Machine-learning estimates, not calculations

Formula, Case, Method, Binding energy (positive if they attract) (Br_O(+1) + Si_O(-1) → Br_O–Si_O(0)) [eV]
cubic Sc2O3, Br in place of one O atom next to Si in place of one O atom, ML-estimated HSE06, 0.9